Estimates for ideal, clean interfaces

Sc$_5$Ge$_3$(0001)/PbTi$_3$O$_7$(001) interface / surrogate r2SCAN+rVV10 (remark: this method failed a lab check: work of separation) / work per unit area to separate the interface into two free surfaces: 2.56 J/m2